Estimated by a model fitted to DFT

Cmce Ba5Sb4(100) on Fm-3m RbCl(100); ML-r²SCAN+rVV10; work of separation per unit area 0.3 J m⁻²
CoGa (110) deposited on LaCd (110); ML-r²SCAN+rVV10; work of separation per unit area 2.57 J m⁻²
Ti2N (210) deposited on Cu2GeTe3 (010); ML-r²SCAN+rVV10; work of separation per unit area 2.13 J m⁻²
Ti3AlC2 (0001) deposited on 4H SiC (0001)A; ML-r²SCAN+rVV10 (remark: this method failed a lab check: work of separation); work of separation per unit area 5.46 J m⁻²
P4/mmm TaRu(110) on P-62m Pd2Si(10-10); ML-r²SCAN+rVV10; work of separation per unit area 4.24 J m⁻²
NbPd3 (112) deposited on NiAs (10-10); ML-r²SCAN+rVV10; work of separation per unit area 2.73 J m⁻²
Sr (001)/LaOBr (001) (matlockite type); ML-r²SCAN+rVV10 (remark: this method failed a lab check: a work of adhesion's change between two substrates); interface separation energy 0.37 J m⁻²
Pnma NiGe(101) on R-3m KLuS2(10-14); ML-r²SCAN+rVV10 (remark: this method failed a lab check: work of separation); work of separation per unit area 1.01 J m⁻²
MgAu (111) deposited on V5Si3 (101); ML-r²SCAN+rVV10; work of separation per unit area 2.49 J m⁻²
Hf (0001)/IrO2 (110) (rutile type); ML-r²SCAN+rVV10 (remark: this method has passed no lab check, and failed one on pairs that react); interface separation energy 5.67 J m⁻²
Cu3TaSe4 (100) deposited on CaS (100); ML-r²SCAN+rVV10; work of separation per unit area 0.82 J m⁻²
Co2AlSi2 (0001) deposited on YGe3 (010); ML-r²SCAN+rVV10; work of separation per unit area 2.52 J m⁻²
TiAl3 (001) deposited on Ta2N (0001); ML-r²SCAN+rVV10; work of separation per unit area 4.81 J m⁻²
Ga2Se3 (010) deposited on CuGaS2 (110); ML-r²SCAN+rVV10; work of separation per unit area 1.25 J m⁻²
NiB (010) deposited on Mo2N (001); ML-r²SCAN+rVV10; work of separation per unit area 4.07 J m⁻²
FeSi (100) deposited on LuNiSb (100); ML-r²SCAN+rVV10; work of separation per unit area 3.46 J m⁻²
ZrS (001) deposited on PdGe (101); ML-r²SCAN+rVV10; work of separation per unit area 0.91 J m⁻²
C2/m CuAl(11-2) on I4/mmm TiAl3(101); ML-r²SCAN+rVV10; work of separation per unit area 3.08 J m⁻²
HfMo2 (111) deposited on Cu3Al (100); ML-r²SCAN+rVV10; work of separation per unit area 4.09 J m⁻²
cubic GaN (110) deposited on rhombohedral LaAlO3 (10-14); ML-r²SCAN+rVV10; work of separation per unit area 2.4 J m⁻²
P63/mmc GaSe(0001) on Cc Cu2SiSe3(010); ML-r²SCAN+rVV10; work of separation per unit area 0.21 J m⁻²
HoN (100) deposited on ScN (100); ML-r²SCAN+rVV10; work of separation per unit area 1.09 J m⁻²
NbTe2 (20-1) deposited on ZnV2O6 (201); ML-r²SCAN+rVV10 (remark: this method failed a lab check: work of separation); work of separation per unit area 0.33 J m⁻²
Cmcm TaB(001) on P63/mmc MoTe2(0001); ML-r²SCAN+rVV10 (remark: this method failed a lab check: work of separation); work of separation per unit area 1.24 J m⁻²
SrSn2As2 (0001) deposited on YZn (100); ML-r²SCAN+rVV10; work of separation per unit area 1.59 J m⁻²
Nb3Pt (110) deposited on HoHg (110); ML-r²SCAN+rVV10; work of separation per unit area 3.33 J m⁻²
P213 CoSi(110) on I41/amd ZrSiO4(100); ML-r²SCAN+rVV10 (remark: this method failed a lab check: work of separation); work of separation per unit area 0.97 J m⁻²
Fm-3m Al(100) on Pm-3m SrZrO3(100); ML-r²SCAN+rVV10 (remark: this method failed a lab check: work of separation); work of separation per unit area 1.41 J m⁻²
Ni (100) deposited on HfIr3 (110); ML-r²SCAN+rVV10; work of separation per unit area 4.61 J m⁻²
Ca3BiN (110) deposited on SiO2 (100) [P41212]; ML-r²SCAN+rVV10; work of separation per unit area 3.5 J m⁻²
Mo3Ge (100) deposited on V3Ge (100); ML-r²SCAN+rVV10; work of separation per unit area 4.93 J m⁻²
TmIn3 (100) deposited on Cu (111); ML-r²SCAN+rVV10; work of separation per unit area 2.48 J m⁻²